Estimates from a network trained on simulations for possibly hypothetical materials (not calculations)

Within ML-DFT-HSE06, the (1-10) surface of C20H28N2O4 [P-1] (from the bulk band edges) is found to have an electron affinity of 2.3 eV.
Within ML-DFT-r2SCAN, Sr2NiPt3Sc4 [P-4m2] is found to have a sunlight absorbed by an opaque piece of 43 %.
Within ML-DFT-r2SCAN, P<sub>5</sub>Co [Cmmm, orthorhombic] is found to have a largest spin moment within a sphere of 0.8 μB.
Within ML-DFT-r2SCAN, SZn<sub>13</sub> [Fm-3c, cubic] is found to have a mean interband ε2 from 800 to 2500 nm of 57.